non-crystalline lanthanum strontium oxynitride (Sr/(La+Sr) = 0.08, N/(N+O) = 0.39) | ML-r2SCAN with HSE06's shift (remark: a learned potential made the glass; this method failed a lab check) | predicted Tauc bandgap Eg: 2.7 eV
CuNiNb (space group No. 71) | ML-r²SCAN | modulus of rigidity: 71 GPa